Formula  Space group  Case  Functional  Remark  Result
Be5AlZnInAg2O10  P1, no. 1  -  ML-r²SCAN  without LO-TO splitting  highest-frequency Γ mode without LO–TO splitting 881 cm-1
ZnAlON  Pmc2_1, no. 26  Ge dopant on a N site  ML-HSE  further charges may be stable  (0/−1) charge transition level above the VBM 2.43 eV
Mg(BrO3)2·H2O  P21/c  -  ML-r²SCAN0  -  static dielectric constant ε0 5.22
SrF2(110)/InSe(0001) (P-6m2)  -  -  ML-r²SCAN+rVV10  this method failed a lab check  work of separation 0.25 J/m^2
CaCu5-type ThFe5(10-12)  -  -  ML-r²SCAN  -  work function Φ 3.63 eV
Ag3Rh  Fm-3m  -  ML-r²SCAN+rVV10  -  modulus of rigidity 39.8 GPa
Fm-3m LuN(100) on P21/c La2SiO5(010)  -  -  ML-r²SCAN+rVV10 with HSE06 band edges  -  VBO (LuN relative to La2SiO5) 3.25 eV
Ca4La6Cu5  Pnma, no. 62  -  ML-r²SCAN  -  modulus of rigidity 13.1 GPa